Ca₂Al₃Ge (Pmm2) was studied in ML-r2SCAN meta-GGA, where its plasma frequency equals 3.74 eV.
Pd3Sn2Ge (P21/c) was studied in ML-r2SCAN meta-GGA, where its plasma frequency equals 4.65 eV.
Within ML-r2SCAN meta-GGA, YMnFeB₂ (I-4m2) is found to have a plasma frequency of 3.26 eV.
Sr₃RhPd₂In₂Sn (Amm2) was studied in ML-r2SCAN meta-GGA, where its plasma frequency equals 3.39 eV.
Within ML-r2SCAN meta-GGA, Sc₄V₆ZnIr₃Pt₂ (P4/mmm) is found to have a plasma frequency of 2.65 eV.
B₉Ru₃Pt₉Rh₂Au₆ (Amm2) was studied in ML-r2SCAN meta-GGA, where its plasma frequency equals 3.91 eV.
Within ML-r2SCAN meta-GGA, LaV₂ZnGaPt₁₀ (I-4m2) is found to have a plasma frequency of 2.56 eV.
Ca₆CoRh₂ (P2₁/c) was studied in ML-r2SCAN meta-GGA, where its plasma frequency equals 1.91 eV.
La₂ZrAl₃ (P6₃/mmc) was studied in ML-r2SCAN meta-GGA, where its plasma frequency equals 2.82 eV.
Within ML-r2SCAN meta-GGA, Ni3CuS (R3m) is found to have a plasma frequency of 3.45 eV.
Within ML-r2SCAN meta-GGA, Y₂MgAu₄B₃ (P-4m2) is found to have a plasma frequency of 4.48 eV.
Within ML-r2SCAN meta-GGA, LaMnGa₅ (P4/mmm) is found to have a plasma frequency of 3.68 eV.
Within ML-r2SCAN meta-GGA, Ga₄SnSiC (Cmcm) is found to have a plasma frequency of 3.28 eV.
Within ML-r2SCAN meta-GGA, Ta₃Mo₂Ir (P4/mmm) is found to have a plasma frequency of 4.46 eV.
Within ML-r2SCAN meta-GGA, Ga₃AgPd₁₂ (Pm-3m) is found to have a plasma frequency of 4.46 eV.
Within ML-r2SCAN meta-GGA, ordered Ba₃.₅Sr₀.₅Ga₇CoSn₈ (P4/nmm) is found to have a plasma frequency of 3.58 eV.
Sr₂HfZr₂Cu₁₃Ni₃ (Cm) was studied in ML-r2SCAN meta-GGA, where its plasma frequency equals 2.95 eV.
Within ML-r2SCAN meta-GGA, Zr₆Ti₃Ga₂CuRu₄ (Pmm2) is found to have a plasma frequency of 2.62 eV.
Within ML-r2SCAN meta-GGA, DyTi₃Nb₂Ga₃FeCo₃ (Cccm) is found to have a plasma frequency of 2.00 eV.
Within ML-r2SCAN meta-GGA, Nb₇FeRu₅W (R-3m) is found to have a plasma frequency of 3.41 eV.
MnGaSiIr₉ (P-3m1) was studied in ML-r2SCAN meta-GGA, where its plasma frequency equals 3.99 eV.
Hf₅MoIn₂ (Pmc2₁) was studied in ML-r2SCAN meta-GGA, where its plasma frequency equals 2.45 eV.
Within ML-r2SCAN meta-GGA, Sr₄Ca₃Y₈In₃ (P4/mmm) is found to have a plasma frequency of 1.48 eV.
Within ML-r2SCAN meta-GGA, NiSbSe (Pmn2₁) is found to have a plasma frequency of 3.88 eV.